Estimated by a model fitted to DFT

According to ML-estimated HSE, a substitutional lutetium impurity at the hafnium site next to a substitutional tin impurity at the hafnium site in monoclinic HfO$_2$ (remark: shallow levels aren't counted) has a transition level ε(+/0) measured from the VBM of 0.24 eV.
According to ML-predicted HSE, a substitutional carbon impurity at the silicon site next to a substitutional rhenium impurity at the silicon site in β-Si$_3$N$_4$ [P6$_3$/m] (remark: shallow levels aren't counted) has a transition level ε(2+/+) measured from the VBM of 0.97 eV.
According to ML-predicted HSE, interstitial chlorine next to interstitial hydrogen in hexagonal La$_2$O$_3$ [P-3m1] (remark: shallow levels aren't counted) has a transition level ε(2+/0) measured from the VBM of 2.37 eV.
At the ML-HSE level, a substitutional nitrogen impurity at the oxygen site next to a substitutional strontium impurity at the silicon site in zircon-type HfSiO$_4$ (remark: shallow levels aren't counted) shows a transition level ε(2-/3-) measured from the VBM of 4.43 eV.
At the ML-predicted HSE level, a substitutional calcium impurity at the indium site next to a substitutional nitrogen impurity at the oxygen site in bixbyite In$_2$O$_3$ (remark: shallow levels aren't counted) shows a transition level ε(+/-) measured from the VBM of 2.24 eV.
At the surrogate HSE level, a substitutional lithium impurity at the magnesium site next to a substitutional phosphorus impurity at the oxygen site in periclase (MgO) (remark: shallow levels aren't counted) shows a transition level ε(4+/2+) measured from the VBM of 1.02 eV.
At the estimated HSE level, O on Si's site next to interstitial Li in alpha-quartz SiO2 [P3221] (remark: shallow levels aren't counted) shows a transition level ε(-/2-) measured from the VBM of 7.56 eV.
At the ML-HSE level, Mg on Al's site next to interstitial K in wurtzite AlN [P63mc] (remark: shallow levels aren't counted) shows a transition level ε(+/0) measured from the VBM of 0.26 eV.
According to ML-predicted HSE, a substitutional magnesium impurity at the molybdenum site next to a substitutional oxygen impurity at the sulfur site in 2H-MoS$_2$ (remark: shallow levels aren't counted) has a transition level ε(2-/3-) measured from the VBM of 1.14 eV.
At the ML-predicted HSE level, substitutional silver next to interstitial nickel in Si-I (remark: shallow levels aren't counted) shows an acceptor ionization energy (0/-) of 0.69 eV.
At the ML-estimated HSE level, Ga on Zn's site next to interstitial Zn in wurtzite ZnO [P63mc] (remark: shallow levels aren't counted) shows a transition level ε(3+/+) measured from the VBM of 2.27 eV.
At the ML-predicted HSE level, Cl on N's site next to O on N's site in Si2N2O [Cmc21] (remark: shallow levels aren't counted) shows a transition level ε(3+/+) measured from the VBM of 2.62 eV.